Estimates for ideal, clean interfaces

We ran ML-estimated r2SCAN+rVV10 on Tl(0001) deposited on CeO2(111) (remark: this method failed a lab check: a work of adhesion's change between two substrates) and found that its work of separation W_sep is 0.7 J/m².
We ran ML-estimated r2SCAN+rVV10 on Mo3Te4(10-11) (R-3)/GeO2(01-11) (P3121) (remark: this method failed a lab check: work of separation) and found that its work of separation W_sep is 1.05 J/m².
When Cr5B3(101) (I4/mcm)/FePt(001) (P4/mmm) is calculated with ML-estimated r2SCAN+rVV10, the work of separation W_sep is 5.75 J/m².
We ran ML-estimated r2SCAN+rVV10 on PdTe(10-10) (P63/mmc)/Hf3AlN(001) (Cmcm) and found that its work of separation W_sep is 2.46 J/m².
We ran ML-estimated r2SCAN+rVV10 on Zn(0001) deposited on Al2SiO5(101) (remark: this method failed a lab check: a work of adhesion's change between two substrates) and found that its work of separation W_sep is 0.34 J/m².
When Pm-3m MgAu(111) on Cmcm NbB(010) is calculated with ML-estimated r2SCAN+rVV10, the work of separation W_sep is 3 J/m².
When ZrS3(001) (P21/m)/AlSb(110) (F-43m) is calculated with ML-estimated r2SCAN+rVV10, the work of separation W_sep is 0.4 J/m².
We ran ML-estimated r2SCAN+rVV10 on BaMoO4(001) (I41/a)/AgIn5Se8(001) (P-42m) and found that its work of separation W_sep is 0.4 J/m².
We ran ML-estimated r2SCAN+rVV10 on Ni3Sn4(001) (C2/m)/AuBr(001) (P42/ncm) (remark: this method failed a lab check: work of separation) and found that its work of separation W_sep is 0.39 J/m².
When Y2C(0001) (R-3m)/HoHg(100) (Pm-3m) is calculated with ML-estimated r2SCAN+rVV10, the work of separation W_sep is 2.35 J/m².
We ran ML-estimated r2SCAN+rVV10 on V3S(110) (I-42m)/Nb5B6(010) (Cmmm) and found that its work of separation W_sep is 4.98 J/m².
When SrAg5(0001) (P6/mmm)/PbClF(001) (P4/nmm) is calculated with ML-estimated r2SCAN+rVV10 (remark: this method failed a lab check: work of separation), the work of separation W_sep is 0.53 J/m².
We ran ML-estimated r2SCAN+rVV10 on P-421c Pd4S(100) on Cmcm ZrGe2(010) and found that its work of separation W_sep is 3.88 J/m².
When MoO2(100) (P42/mnm)/Fe2O3(01-12) (R-3c) is calculated with ML-estimated r2SCAN+rVV10 (remark: this method failed a lab check: work of separation), the work of separation W_sep is 2.09 J/m².
We ran ML-estimated r2SCAN+rVV10 on Li(110) deposited on polar orthorhombic hafnia-type ZrO2(210) (remark: this method failed a lab check: a work of adhesion's change between two substrates) and found that its work of separation W_sep is 1.5 J/m².
When CaSnO3(0001) (R-3)/K3P(0001) (P63/mmc) is calculated with ML-estimated r2SCAN+rVV10, the work of separation W_sep is 1.29 J/m².
When NiSb2(010) (Pnnm)/HoHg(100) (Pm-3m) is calculated with ML-estimated r2SCAN+rVV10, the work of separation W_sep is 2.58 J/m².
When ZrN(100) (Fm-3m)/TmNiSb(110) (F-43m) is calculated with ML-estimated r2SCAN+rVV10 (remark: this method failed a lab check: work of separation), the work of separation W_sep is 1.78 J/m².
When W(110) (Im-3m)/YSe(100) (Fm-3m) is calculated with ML-estimated r2SCAN+rVV10, the work of separation W_sep is 1.93 J/m².
When V3Si(110) (Pm-3n)/La(100) (Fm-3m) is calculated with ML-estimated r2SCAN+rVV10, the work of separation W_sep is 2.96 J/m².
When Hf(0001) deposited on LiTaO3(11−20) is calculated with ML-estimated r2SCAN+rVV10 (remark: this method failed a lab check: a work of adhesion's change between two substrates), the work of separation W_sep is 2.67 J/m².
When P63/mmc AuSn(0001) on Pm-3m AuZn(111) is calculated with ML-estimated r2SCAN+rVV10, the work of separation W_sep is 2.27 J/m².
We ran ML-estimated r2SCAN+rVV10 on Ni3N(0001) (P6322)/BaTe3(101) (P-421m) (remark: this method failed a lab check: work of separation) and found that its work of separation W_sep is 2.17 J/m².
We ran ML-estimated r2SCAN+rVV10 on MoO2(101) (P42/mnm)/FeP2(001) (Pnnm) (remark: this method failed a lab check: work of separation) and found that its work of separation W_sep is 2.6 J/m².
When Pnma Ir2Si(001) on Fd-3m ZrMo2(110) is calculated with ML-estimated r2SCAN+rVV10, the work of separation W_sep is 5.26 J/m².
We ran ML-estimated r2SCAN+rVV10 on Li(100) (Im-3m)/Na(111) (Im-3m) and found that its work of separation W_sep is 0.6 J/m².
When W2C(010) (Pbcn)/Mo2C(010) (Pbcn) is calculated with ML-estimated r2SCAN+rVV10, the work of separation W_sep is 7.56 J/m².
When MgAl2O4(100) (Fd-3m)/MgS(100) (Fm-3m) is calculated with ML-estimated r2SCAN+rVV10, the work of separation W_sep is 1.3 J/m².
When Fm-3m ScSe(100) on Pm-3m RbGeI3(100) is calculated with ML-estimated r2SCAN+rVV10 (remark: this method failed a lab check: work of separation), the work of separation W_sep is 0.4 J/m².
When Pm-3m YbIn(110) on I4/mmm Y2BiO2(001) is calculated with ML-estimated r2SCAN+rVV10, the work of separation W_sep is 2.03 J/m².
We ran ML-estimated r2SCAN+rVV10 on PdHg(101) (P4/mmm)/TaSi2(10-11) (P6422) and found that its work of separation W_sep is 2.52 J/m².
We ran ML-estimated r2SCAN+rVV10 on P42/mnm CrO2(100) on Fm-3m Ni(111) and found that its work of separation W_sep is 1.79 J/m².